AcCuSb2 (I4/mmm), (103) surface; ML-r2SCAN+rVV10; vacuum work function 3.81 eV
Fe₆H₅Sr₂ (Pmn2₁); ML-r2SCAN; incompressibility 74 GPa
MnNi₆Zn (Amm2); ML-r2SCAN; incompressibility 189 GPa
FeNb on amorphous HfSiO4; ML-r2SCAN (remark: a learned potential made the glass); unrelaxed W_ad 1.95 J m-2
LuSc (Pm-3m), (111) face; ML-r2SCAN; vacuum work function 3.20 eV
junction between Si₁₋ₓGeₓ (x = 0.4375) and In₀.₁₈₇₅Al₀.₆₂₅Ga₀.₁₈₇₅P, (001) orientation, at the in-plane lattice constant of Si₀.₀₃₁₂₅Ge₀.₉₆₈₇₅; ML-HSE06+SOC (remark: this method failed a lab check); conduction band offset of In₀.₁₈₇₅Al₀.₆₂₅Ga₀.₁₈₇₅P with respect to Si₀.₅₆₂₅Ge₀.₄₃₇₅ 0.18 eV
In₄NbZr₅ (R3), (01-12) face; ML-r2SCAN; E_surf 1.54 J m-2
SiO₂–Ta₂O₅–Sc₂O₃ glass (64.9 mol% SiO₂, 29.1 mol% Ta₂O₅, 6.1 mol% Sc₂O₃); ML-r2SCAN (remark: a learned potential made the glass); ΔE_form -2.99 eV/atom
Ca₂NbO₆Sc (P2₁/c); ML-HSE06; estimated bandgap energy 4.91 eV
CsH3C5O3S (P-1), Cs migration by the vacancy mechanism, charge: 1, path: the easiest; ML-r2SCAN on a learned potential's paths; activation barrier for hopping 0.56 eV
K₂N₄TeZr₃ (P4/nmm); ML-r2SCAN; incompressibility 71 GPa
Sr₂In₂O₅(100) (Ima2)/lanthanum chromite (100) (Pnma) stack; ML-r2SCAN+rVV10 with HSE06 band edges; valence band offset of Sr₂In₂O₅ with respect to LaCrO₃ 0.87 eV
zinc sulfide (001) covered by Pd₂Ge; ML-r2SCAN; interfacial energy 1.34 J m-2
AgRhSe₂ (P2₁/m), (100) face; ML-r2SCAN; E_surf 0.53 J m-2
I41md NbP(001) on Im-3m Mo(110); ML-r2SCAN+rVV10 (remark: this method failed a lab check); W_sep 4.98 J m-2
calcium telluride (100) (Fm-3m)/tellurium dioxide (100) (P4₁2₁2) stack; ML-r2SCAN+rVV10 with HSE06 band edges; valence band offset of CaTe with respect to TeO₂ 2.55 eV